Surrogate-model predictions

La on Si's site next to interstitial Li in beta-Si3N4 (P63/m) was studied in surrogate DFT-HSE06 (remark: shallow levels aren't counted), where its E(0/2-) - E_VBM equals 5.18 eV.
Within surrogate DFT-HSE06, In(Be)-H(i) in wurtzite BeO (remark: shallow levels aren't counted) is found to have an E(2+/0) - E_VBM of 4.12 eV.
Within ML-predicted DFT-HSE06, In(Ge)-C(i) in Ge (remark: shallow levels aren't counted) is found to have an E(0/1-) - E_VBM of 0.46 eV.
Be(Mo)-Mg(Mo) in 2H-MoS2 (P63/mmc) was studied in estimated DFT-HSE06 (remark: shallow levels aren't counted), where its E(2-/3-) - E_VBM equals 1.03 eV.
Within surrogate DFT-HSE06, C-site Pd next to Si-site vanadium in 4H-SiC (remark: shallow levels aren't counted) is found to have an E(0/1-) - E_VBM of 1.92 eV.
H(i)-Mn(i) in cubic In2O3 was studied in ML-predicted DFT-HSE06 (remark: shallow levels aren't counted), where its E(5+/4+) - E_VBM equals 0.38 eV.
Mg(Si)-W(Hf) in hafnon (HfSiO4) was studied in ML-predicted DFT-HSE06 (remark: shallow levels aren't counted), where its E(3-/4-) - E_VBM equals 6.98 eV.
In(B)-Na(B) in BN (F-43m) was studied in ML-estimated DFT-HSE06 (remark: shallow levels aren't counted), where its E(2+/1+) - E_VBM equals 0.15 eV.
B on Al's site next to interstitial Ni in wurtzite AlN (P63mc) was studied in surrogate DFT-HSE06 (remark: shallow levels aren't counted), where its E(2+/1+) - E_VBM equals 1.44 eV.
Ca on Al's site next to Hf on Al's site in α-Al2O3 (R-3c) was studied in ML-DFT-HSE06 (remark: shallow levels aren't counted), where its E(1-/2-) - E_VBM equals 7.75 eV.
Al on Y's site next to P on O's site in cubic Y2O3 (Ia-3) was studied in ML-DFT-HSE06 (remark: shallow levels aren't counted), where its E(3+/1+) - E_VBM equals 2.64 eV.
Si(Ti)-Co(i) in rutile TiO2 was studied in estimated DFT-HSE06 (remark: shallow levels aren't counted), where its E(2+/1+) - E_VBM equals 2.36 eV.